Properties predicted by machine learning (not first-principles results):

At the ML model of a dielectric-dependent hybrid+SOC level, β-Al0.75In0.25GaO3/β-Al1.25In0.25Ga0.5O3 on β-Al0.5Ga1.5O3(001) (remark: this method failed a lab check) shows a hole barrier from the first layer into the second of 0.19 eV.

According to an ML model of a dielectric-dependent hybrid+SOC, LaSc0.25In0.75O3/KTa0.5Nb0.5O3, pseudomorphic on KNbO3(001) (remark: this method failed a lab check) has a hole barrier from the first layer into the second of 0.13 eV.